| Formula | Symmetry | Case | Method | Remark | Result |
|---|---|---|---|---|---|
| AlNaO$_8$W$_2$ | C2/c, monoclinic | - | ML-r²SCAN | - | m$_h$ 6 m0 |
| Al$_2$CdCl$_8$ | C2/m, monoclinic | - | ML-HSE | - | predicted bandgap energy 5.5 eV |
| C$_{10}$H$_{20}$Br$_2$CaO$_4$ | P2/c, monoclinic | - | ML-r²SCAN+rVV10 | - | modulus of rigidity 6 GPa |
| AlCr$_2$Ga(110) surface | Fm$\bar{3}$m, cubic | - | an ML model of the study of adsorption in HSE06 (starting from r²SCAN's structures) | - | E$_{ads}$ of HCOO (HSE06) -2.0 eV |
| Ca$_2$F$_2$Po | P$\bar{3}$m1, trigonal | - | ML-r²SCAN+rVV10 | - | ΔH$_f$ -3.1 eV per atom |
| BaAg2SiSe4 | I222 | Ag vacancy | ML-HSE | further charges may be stable | (0/-1) CTL above the VBM 0.0 eV |
| Zr$_2$InN(0001)/Sb$_2$Te$_2$Se(0001) interface | - | - | ML-r²SCAN+rVV10 with HSE06 band edges | this method failed a lab check | n-SBH -0.3 eV |
| In$_2$MgO$_5$Sr | P$\bar{1}$, triclinic | - | ML-GGA-PBEsol | - | modulus of rigidity 58 GPa |